Machine-learning estimates, not calculations

Compound & Space group & System & Method & Result \\
\hline
monoclinic ZrO2 & P21/c & N atom occupying an O lattice site adjacent to an As atom occupying a Zr lattice site (N_O–As_Zr) & ML-estimated HSE06 hybrid DFT & E_bind (As_Zr (q = +1) + N_O (q = +4) -> (As_Zr-N_O) (q = +5), isolated defects minus complex) 0.42 eV \\
rhombohedral perovskite LaAlO3 & - & Y atom occupying a La lattice site adjacent to a Cd atom occupying an Al lattice site (Y_La–Cd_Al) & estimated HSE06 hybrid DFT & E_bind (Cd_Al (q = 0) + Y_La (q = 0) -> (Cd_Al-Y_La) (q = 0), isolated defects minus complex) 0.14 eV \\
c-BN & - & missing B atom adjacent to a Ti atom occupying a B lattice site (v_B–Ti_B) & ML-predicted HSE06 hybrid DFT & E_bind (Ti_B (q = +1) + v_B (q = -3) -> (Ti_B-v_B) (q = -2), isolated defects minus complex) 3.65 eV \\
α-Al2O3 & R-3c & interstitial O adjacent to the Mn interstitial (O_i–Mn_i) & surrogate HSE06 hybrid DFT & E_bind (Mn_i (q = +3) + O_i (q = +1) -> (Mn_i-O_i) (q = +4), isolated defects minus complex) -0.15 eV \\